Estimates for ideal, clean interfaces

{"formula": "hexagonal Pd2Si(10-10)/rhombohedral RbErS2(10-14) junction", "xc": "estimated r2SCAN+rVV10", "remark": "this method failed a lab check: work of separation", "work of separation per unit area [J/m^2]": 0.94}
{"formula": "NbC(110) (rock salt structure) with a Ta(110) overlayer", "xc": "estimated r2SCAN+rVV10", "remark": "this method has passed no lab check, and failed one on pairs that react", "interface separation energy [J/m^2]": 5.17}
{"formula": "hexagonal Ti(10-10)/orthorhombic Cu2SnTe3(010) junction", "xc": "estimated r2SCAN+rVV10", "work of separation per unit area [J/m^2]": 2.81}
{"formula": "orthorhombic TaNi3(100)/orthorhombic RuAl2(111) junction", "xc": "estimated r2SCAN+rVV10", "remark": "this method failed a lab check: work of separation", "work of separation per unit area [J/m^2]": 3.68}
{"formula": "TaN-terminated Ta2N(−12−11) (ε-Fe2N structure) with an AgMg(110) overlayer", "xc": "estimated r2SCAN+rVV10", "remark": "this method has passed no lab check, and failed one on pairs that react", "interface separation energy [J/m^2]": 2.31}
{"formula": "I4/m Ti5Se4(110) on R-3m RbNdSe2(10-11)", "xc": "estimated r2SCAN+rVV10", "remark": "this method failed a lab check: work of separation", "work of separation per unit area [J/m^2]": 0.46}
{"formula": "rhombohedral Bi2Te2Se(0001)/monoclinic HfSe3(10-1) junction", "xc": "estimated r2SCAN+rVV10", "work of separation per unit area [J/m^2]": 0.27}
{"formula": "Si3N4(10−10) (α-silicon nitride structure) with an Ir(001) overlayer", "xc": "estimated r2SCAN+rVV10", "remark": "this method failed its lab check", "interface separation energy [J/m^2]": 3.17}
{"formula": "cubic Nb3Te(100)/cubic AlAs(100) junction", "xc": "estimated r2SCAN+rVV10", "remark": "this method failed a lab check: work of separation", "work of separation per unit area [J/m^2]": 2.43}
{"formula": "tetragonal WSi2(001)/cubic CdTe(111)B junction", "xc": "estimated r2SCAN+rVV10", "remark": "this method failed a lab check: work of separation", "work of separation per unit area [J/m^2]": 0.78}
{"formula": "tetragonal WB(001)/tetragonal RbAlF4(001) junction", "xc": "estimated r2SCAN+rVV10", "remark": "this method failed a lab check: work of separation", "work of separation per unit area [J/m^2]": 0.22}
{"formula": "cubic SrMg(100)/cubic RbGeI3(100) junction", "xc": "estimated r2SCAN+rVV10", "remark": "this method failed a lab check: work of separation", "work of separation per unit area [J/m^2]": 1.52}
{"formula": "hexagonal TaSi2(0001)/trigonal PtSe2(0001) junction", "xc": "estimated r2SCAN+rVV10", "work of separation per unit area [J/m^2]": 1.1}
{"formula": "SiO2(100) (P4_12_12)/tetragonal Ba2ZrS4(001) junction", "xc": "estimated r2SCAN+rVV10", "work of separation per unit area [J/m^2]": 1.93}
{"formula": "cubic Au(110)/cubic InP(100) junction", "xc": "estimated r2SCAN+rVV10", "remark": "this method failed a lab check: work of separation", "work of separation per unit area [J/m^2]": 2.13}
{"formula": "cubic HoHg(111)/hexagonal Ta3AlC2(0001) junction", "xc": "estimated r2SCAN+rVV10", "work of separation per unit area [J/m^2]": 3.36}